# A fitted model's guesses (not calculations)

Compound & Space group & Case & Functional & Remark & Result \\
\hline
amorphous hafnium lutetium silicon lanthanum oxide (Lu/(Hf+Lu+Si+La) = 0.33, Si/(Hf+Lu+Si+La) = 0.11, La/(Hf+Lu+Si+La) = 0.09) & - & - & ML-r2SCAN & a learned potential made the glass & DC dielectric constant 16.3 \\
Pt3Sn(111) on Mo-ended Mo3Si(001) (A15 structure) & - & - & ML-r2SCAN+rVV10 & this method failed a lab check & work of interfacial separation per unit area 3.76 J m⁻² \\
ThLaBaTe3 & P3m1 & - & ML-r2SCAN & - & formation energy from the elements -1.67 eV per atom \\
Mn4Gd2O11 & C2/c & O(i) defect, growth conditions most conducive to defect formation & ML-r2SCAN with HSE06 band edges & further charges may be stable & defect formation energy with EF halfway between the VBM and CBM 2.60 eV \\
Pm-3m TiRu(111) on R-3m HgIn(01-12) & - & - & ML-r2SCAN+rVV10 & this method failed a lab check & interface separation energy 3.19 J m⁻² \\
a-HfO2 covered by Hf3Ga & - & - & ML-r2SCAN & a learned potential made the glass; this method failed a lab check & gate electrode EWF 3.51 eV \\
amorphous As24Sn11Se55S10 & - & - & ML-r2SCAN+D3 & a learned potential made the glass & energy of formation (E_form) -0.10 eV per atom \\
Al (110) on top of Ba3V2O8 (01-12) & - & - & ML-r2SCAN+rVV10 & this method failed a lab check & interface separation energy 0.86 J m⁻² \\
AgBaNaGeO4 & I-4 & - & ML-HSE06 & - & estimated bandgap energy 2.87 eV \\
(10-10)-oriented Tl3PdSr4 surface & P-3m1 & - & ML-r2SCAN & - & E_surf 0.53 J m⁻² \\
(021)-oriented GaPdTi6O2 surface & Pmmn & - & ML-r2SCAN & - & workfunction 3.81 eV \\
iridium & Fm-3m & Ni at infinite dilution & ML-r2SCAN & - & impurity solution energy relative to its pure element 0.22 eV \\
columbite-type zinc metavanadate & - & - & ML-r2SCAN & - & Tr(κL)/3 of the isotopically pure material at 300 K (BTE, r2SCAN functional) 3.3 W/m·K \\
amorphous aluminum lanthanum silicon oxide (La/(Al+La+Si) = 0.24, Si/(Al+La+Si) = 0.23) & - & - & ML-r2SCAN & a learned potential made the glass & energy of formation (E_form) -3.25 eV per atom \\
LiC (112) with a Mo3B2 (201) overlayer & - & - & ML-r2SCAN+rVV10 with HSE06 band edges & this method failed a lab check & Schottky barrier to the conduction band 0.89 eV \\
SrMo2O5 & P-1 & (010) surface & ML-r2SCAN & - & VBM depth below vacuum 3.58 eV \\
Gd6AlAs & Pm-3 & (312) surface & ML-PBEsol & - & E_surf 1.04 J m⁻² \\
AlInN2 (100) [wurtzite (11-20)] on top of Co2Si (001) & - & - & ML-r2SCAN+rVV10 & this method failed a lab check & interface separation energy 2.71 J m⁻² \\
Zn2Si2SbAs3 & C2 & Pd(Zn) defect & ML-r2SCAN with HSE06 band edges & further charges may be stable & charge-state transition level (1-/0) referenced to the VBM 0.55 eV \\
Zn8Mn4Hf & P-1 & - & ML-r2SCAN, from the Fermi surface & - & mean intraband plasma frequency 2.30 eV \\
a-HfSiO4 covered by crystalline Mo3TiN4, interfacial oxygen 2 nm⁻² & - & - & ML-r2SCAN & a learned potential made the glass & unrelaxed W_sep 2.01 J m⁻² \\
β-Ga2O3 (010)–OsO2 interface & - & - & ML-r2SCAN with HSE06 band edges & this method failed a lab check & Schottky barrier to the conduction band 1.20 eV \\
cubic hafnium pyrovanadate & Pa-3 & - & ML-r2SCAN & - & ε(0) 14.7 \\
Gd5Si3N9 & Aea2 & - & ML-r2SCAN & - & formation energy from the elements -1.62 eV per atom \\
Lu3BO6 & Cmc2_1 & - & ML-r2SCAN & - & effective mass (holes) 1.97 m0 \\
(001)-oriented AlNaSi surface & P4/nmm & - & ML-RPBE & - & ΔE_ads(OH) at the RPBE level -0.26 eV \\
MnK4As2S8 & P2/c & - & ML-HSE06 & - & estimated bandgap energy 2.92 eV \\
(100)-oriented PdNa2P2O7 surface & C2/c & from the bulk band edges & ML-r2SCAN & - & VBM depth below vacuum 4.76 eV \\
SrTi0.25Hf0.75O3/CaSnO3 interface, (001) orientation, at the in-plane lattice constant of LSAT & - & - & an ML model of a dielectric-dependent hybrid + SOC & this method failed a lab check & VBM of the first layer relative to the second layer 0.58 eV \\
Fr2LiGaF6 & Fm-3m & - & ML-PBE0 & - & estimated bandgap energy 8.94 eV \\
amorphous yttrium tantalum titanium zirconium oxide (Ta/(Y+Ta+Ti+Zr) = 0.28, Ti/(Y+Ta+Ti+Zr) = 0.21, Zr/(Y+Ta+Ti+Zr) = 0.18) & - & - & ML-r2SCAN with HSE06's shift & a learned potential made the glass; this method failed a lab check & estimated Tauc gap 4.51 eV \\
SrPbBr4 & C2/m & - & ML-r2SCAN+rVV10 & - & effective mass (holes) 1.31 m0 \\